Surrogate-model predictions

compound & theory & remark & W_sep [J m-2] \\
\hline
cubic RhSi (110)/cubic Li2Te (110) interface & estimated r2SCAN+rVV10 & this method failed a lab check: work of separation & 0.88 \\
Cmcm BaZnOS(110) on I-42d AgGaTe2(101) & estimated r2SCAN+rVV10 & - & 1.1 \\